Compound; Symmetry; System; Method; Remark; Charge-state +2 formation energy (E_F at the VB maximum) [eV]
ZnTiO3; R3c; V on Zn's site, in the growth that favours it most; ML-r2SCAN with HSE06 band edges; further charges may be stable; -5.4
orthorhombic Al4CaS7; Pmn21; vacancy on the calcium sublattice, under the most favorable growth conditions for the defect; ML-r2SCAN with HSE06 band edges; further charges may be stable; 0.1
orthorhombic Ba2N3V; Cmce; iridium substitutional on vanadium, under the most favorable growth conditions for the defect; ML-r2SCAN with HSE06 band edges; further charges may be stable; 0.1
rhombohedral BaO3Ti; R3m; nitrogen substitutional on oxygen, under the most favorable growth conditions for the defect; ML-r2SCAN with HSE06 band edges; further charges may be stable; -0.9